Estimates for ideal, clean interfaces

When a film of Ti3O(10-10) [P-31c] on Li(100) [Im-3m] is calculated with ML-estimated r²SCAN+rVV10, the work of separation per unit area is 1.9 J/m^2.
We ran ML-estimated r²SCAN+rVV10 on the MoB(110)–Mg(0001) interface (remark: this method has passed no lab check, and failed one on pairs that react) and found that its interface separation energy is 2.52 J/m^2.